crystalline NbIr/a-HfO<sub>2</sub> interface, with 4.5 O/nm² at the interface by ML-r2SCAN meta-GGA (remark: a learned potential made the glass; this method failed a lab check) => WF_eff 4.5 eV
crystalline Au<sub>3</sub>Cu/a-HfO<sub>2</sub> interface, with 2 O/nm² at the interface by ML-r2SCAN meta-GGA (remark: a learned potential made the glass; this method failed a lab check) => WF_eff 5.7 eV